Machine-learning estimates, not calculations

{"formula": "CdF2 (111) (fluorite structure) with an Ir (001) overlayer", "xc": "ML-predicted r2SCAN+rVV10", "remark": "this method failed a lab check: a work of adhesion's change between two substrates", "separation work [J m⁻²]": 0.89}
{"formula": "cubic K (111)/trigonal Ni2In3 (01-11) stack", "xc": "ML-predicted r2SCAN+rVV10", "ideal work of separation (W_sep) [J m⁻²]": 0.96}
{"formula": "cubic CuAu3 (100)/rhombohedral Pd20Te7 (11-20) stack", "xc": "ML-predicted r2SCAN+rVV10", "ideal work of separation (W_sep) [J m⁻²]": 2.47}
{"formula": "tetragonal Sr2Nb5O9 (001)/orthorhombic CaCl2 (100) stack", "xc": "ML-predicted r2SCAN+rVV10", "remark": "this method failed a lab check: work of separation", "ideal work of separation (W_sep) [J m⁻²]": 0.63}
{"formula": "orthorhombic ZrO2 (210)/orthorhombic ScAlN2 (100) [wurtzite (11-20)] stack", "xc": "ML-predicted r2SCAN+rVV10", "ideal work of separation (W_sep) [J m⁻²]": 2.08}
{"formula": "orthorhombic TiSi (001)/tetragonal CuAl2 (110) stack", "xc": "ML-predicted r2SCAN+rVV10", "ideal work of separation (W_sep) [J m⁻²]": 2.35}
{"formula": "tetragonal MnGa (001)/monoclinic Pt3Si (10-1) stack", "xc": "ML-predicted r2SCAN+rVV10", "ideal work of separation (W_sep) [J m⁻²]": 3.81}
{"formula": "Pm-3m ThRh3(111) on Pm-3m TiRu(100)", "xc": "ML-predicted r2SCAN+rVV10", "ideal work of separation (W_sep) [J m⁻²]": 4.4}